## interface of YLuO3 with KTaO3 grown on SrTiO3(001)
an ML model of a dielectric-dependent hybrid + SOC results
remark: this method failed a lab check
conduction band step from YLuO3 to KTaO3: -3.1 eV

## interface between amorphous Al0.5Ti0.5O1.07N0.46 and Ge7Sn
ML-r2SCAN with hybrid band edges results
remark: a learned potential made the glass; this method failed a lab check
electron tunneling barrier: 1.6 eV

## a-Co77Zr4B10Fe9
ML-r2SCAN results
remark: a learned potential made the glass
formation energy per atom: 0.0 eV atom⁻¹

## VSi2 [P6422], Si migration by the vacancy mechanism, path: the easiest
ML-r2SCAN on a learned potential's paths results
diffusion barrier: 0.5 eV